Machine-learning estimates, not calculations

## orthorhombic W$_{2}$C (101)/orthorhombic CaSO$_{4}$ (100) interface
surrogate r²SCAN+rVV10 results
remark: this method failed a lab check: work of separation
work of interfacial separation: 1 J/m²

## Re(0001) on VSi-ended V3Si(001) (A15 structure)
surrogate r²SCAN+rVV10 results
remark: this method has passed no lab check, and failed one on pairs that react
work of separation (WoS): 5.53 J/m²

## monoclinic Cu$_{6}$Sn$_{5}$ (001)/cubic LiGa (111) interface
surrogate r²SCAN+rVV10 results
work of interfacial separation: 1.49 J/m²

## cubic ZrMo$_{2}$ (111)/cubic MgSe (100) interface
surrogate r²SCAN+rVV10 results
remark: this method failed a lab check: work of separation
work of interfacial separation: 1.79 J/m²